Neural-network predictions for real and hypothetical materials.

Within ML-r²SCAN+rVV10 with HSE06 band edges, monolayer GaS on Nb(110) (remark: this method failed a lab check) is found to have an electron barrier of 1.51 eV.
monolayer HfS2 on Td-WTe2 was studied in ML-r²SCAN+rVV10 with HSE06 band edges (remark: this method failed a lab check), where its electron barrier equals 0.24 eV.
1L-ZrSe₃/Ni(100) was studied in ML-r²SCAN+rVV10 with HSE06 band edges (remark: this method failed a lab check), where its electron barrier equals 0.17 eV.
1L-WSi₂N₄/Td-WTe₂ was studied in ML-r²SCAN+rVV10 with HSE06 band edges (remark: this method failed a lab check), where its electron barrier equals 1.58 eV.
monolayer Bi2Te3 on ZrC(100) was studied in ML-r²SCAN+rVV10 with HSE06 band edges (remark: this method failed a lab check), where its electron barrier equals -0.75 eV.
monolayer InSe on HfN(100) was studied in ML-r²SCAN+rVV10 with HSE06 band edges (remark: this method failed a lab check), where its electron barrier equals 0.43 eV.
Within ML-r²SCAN+rVV10 with HSE06 band edges, 1L-SnSe/VS₂ (remark: this method failed a lab check) is found to have an electron barrier of 1.51 eV.
1L-SnS/Al(110) was studied in ML-r²SCAN+rVV10 with HSE06 band edges (remark: this method failed a lab check), where its electron barrier equals 0.75 eV.
Within ML-r²SCAN+rVV10 with HSE06 band edges, 1L-MoSe₂/Cu(111) (remark: this method failed a lab check) is found to have an electron barrier of 0.60 eV.
1L-PdS₂/Ir(110) was studied in ML-r²SCAN+rVV10 with HSE06 band edges (remark: this method failed a lab check), where its electron barrier equals 0.84 eV.
1L-h-BN/Ag(110) was studied in ML-r²SCAN+rVV10 with HSE06 band edges (remark: this method failed a lab check), where its electron barrier equals 2.31 eV.
monolayer α-In2Se3 (tetrahedral In down) on Ag(110) was studied in ML-r²SCAN+rVV10 with HSE06 band edges (remark: this method failed a lab check), where its electron barrier equals 0.11 eV.
Within ML-r²SCAN+rVV10 with HSE06 band edges, 1L-PdSe₂/Ir(100) (remark: this method failed a lab check) is found to have an electron barrier of 1.02 eV.
Within ML-r²SCAN+rVV10 with HSE06 band edges, 1L-SnSe₂/Mo(110) (remark: this method failed a lab check) is found to have an electron barrier of 0.49 eV.
1L-HfS₂/NiAl(110) was studied in ML-r²SCAN+rVV10 with HSE06 band edges (remark: this method failed a lab check), where its electron barrier equals 0.31 eV.
1L-PbI₂/Rh(111) was studied in ML-r²SCAN+rVV10 with HSE06 band edges (remark: this method failed a lab check), where its electron barrier equals 0.19 eV.
Within ML-r²SCAN+rVV10 with HSE06 band edges, monolayer SnSe on VSe2 (remark: this method failed a lab check) is found to have an electron barrier of 1.46 eV.
monolayer PbI2 on ZrSiS was studied in ML-r²SCAN+rVV10 with HSE06 band edges (remark: this method failed a lab check), where its electron barrier equals 0.59 eV.
1L-PbI₂/NbC(100) was studied in ML-r²SCAN+rVV10 with HSE06 band edges (remark: this method failed a lab check), where its electron barrier equals -0.47 eV.
1L-InSe/NiTe₂ was studied in ML-r²SCAN+rVV10 with HSE06 band edges (remark: this method failed a lab check), where its electron barrier equals 0.55 eV.
1L-ZrS₃/TiSe₂ was studied in ML-r²SCAN+rVV10 with HSE06 band edges (remark: this method failed a lab check), where its electron barrier equals 0.77 eV.
1L-ZrS₂/Cd(101̄0) was studied in ML-r²SCAN+rVV10 with HSE06 band edges (remark: this method failed a lab check), where its electron barrier equals 0.29 eV.
Within ML-r²SCAN+rVV10 with HSE06 band edges, 1L-phosphorene/Bi(011̄2) (remark: this method failed a lab check) is found to have an electron barrier of 0.48 eV.
Within ML-r²SCAN+rVV10 with HSE06 band edges, 1L-MoS₂/Ga(010) (remark: this method failed a lab check) is found to have an electron barrier of 0.53 eV.
monolayer GaTe on Rh(100) was studied in ML-r²SCAN+rVV10 with HSE06 band edges (remark: this method failed a lab check), where its electron barrier equals 0.90 eV.
monolayer PtTe2 on Zn(10-10) was studied in ML-r²SCAN+rVV10 with HSE06 band edges (remark: this method failed a lab check), where its electron barrier equals 0.70 eV.
Within ML-r²SCAN+rVV10 with HSE06 band edges, 1L-MoSSe (S side down)/Zr(0001) (remark: this method failed a lab check) is found to have an electron barrier of 0.74 eV.
Within ML-r²SCAN+rVV10 with HSE06 band edges, monolayer PtS2 on NbC(100) (remark: this method failed a lab check) is found to have an electron barrier of 0.70 eV.
Within ML-r²SCAN+rVV10 with HSE06 band edges, monolayer GaTe on Sb(0001) (remark: this method failed a lab check) is found to have an electron barrier of 0.53 eV.
1L-MoSSe (Se side down)/As(0001) was studied in ML-r²SCAN+rVV10 with HSE06 band edges (remark: this method failed a lab check), where its electron barrier equals 0.66 eV.
Within ML-r²SCAN+rVV10 with HSE06 band edges, 1L-SnS/Cd(0001) (remark: this method failed a lab check) is found to have an electron barrier of 0.73 eV.
1L-ZrS₃/Mo(111) was studied in ML-r²SCAN+rVV10 with HSE06 band edges (remark: this method failed a lab check), where its electron barrier equals 0.03 eV.